Surrogate-model predictions for known or invented materials:

## Ga$_2$P$_4$Si$_3$Zn (Pm), (10$\bar{2}$) surface, from the bulk band edges
ML-hybrid DFT (HSE06) results
ionization potential: 5.37 eV

## BaS$_3$Se (Pnma), (001) surface, from the bulk band edges
ML-hybrid DFT (HSE06) results
ionization potential: 5.30 eV